Rough figures, taken from calculations and perturbed at random.

Using approximate HSE06, we find that the metastable (0/-1) thermodynamic transition level below the conduction band edge for a pair made of an yttrium substitutional on hafnium and a hydrogen interstitial in ZrHfO4 (Pc, ordered mixed crystal) is -0.2 eV.
The entry for a pair made of an indium substitutional on tin and a nitrogen substitutional on oxygen in rutile SnO2 (P4_2/mnm) records the approximate HSE06 metastable (+3/+2) thermodynamic transition level below the conduction band edge as about 0.76 eV.
Approximate HSE06 puts the metastable (-2/-3) thermodynamic transition level below the conduction band edge for a pair made of a carbon substitutional on oxygen and a gallium substitutional on hafnium in ZrHfO4 (Pc, ordered mixed crystal) at 2.46 eV.
Note that the approximate HSE06 metastable (+2/+1) thermodynamic transition level below the conduction band edge for a vacancy of In next to a vacancy of O in bixbyite In2O3 (Ia-3) (remark: the host may rearrange around v_In–v_O(+2)) is about 1.15 eV.
Next is a magnesium substitutional on hafnium in HfO2 (Pca2_1) (remark: the host may rearrange around Mg_Hf(0)), where approximate HSE06 puts the metastable (0/-1) thermodynamic transition level below the conduction band edge at about 4.64 eV.
Approximate HSE06 | a pair made of a fluorine substitutional on oxygen and a hydrogen interstitial in alpha-quartz SiO2 | metastable (+2/+1) thermodynamic transition level below the conduction band edge | about 3.0 eV
For a pair made of a silicon substitutional on zirconium and an yttrium substitutional on zirconium in baddeleyite (ZrO2) (remark: some electrons of Si_Zr–Y_Zr(-3) may be the host's own), approximate HSE06 gives the metastable (-2/-3) thermodynamic transition level below the conduction band edge as 0.37 eV.
